Estimated by a model fitted to DFT

Task: estimate the estimated r²SCAN+rVV10 result for Amm2 KNbO3(100)/R-3m CuInO2(11-20).
Answer: work of separation 0.6 J/m²

Task: estimate the estimated r²SCAN+rVV10 result for P63/mmc Lu(10-11) on Cmcm BaPd(010).
Answer: work of separation 1.7 J/m²